# Learned estimates of DFT results for known or invented materials

ML-HSE06 gives RhSi3P2 in P1 a predicted electronic band gap of 0.95 eV.